Predictions of a model fitted to DFT for real and hypothetical materials (not first-principles results):

HfZr3C2 (space group R-3m), interchange of one Zr atom and one C atom, charge: 0 by ML-r2SCAN → defect formation energy E_form of a closely spaced antisite pair 7.8 eV
Si10H12ClNO4 (space group P-1) by ML-r2SCAN+rVV10 → electron effective mass m* 3 m_0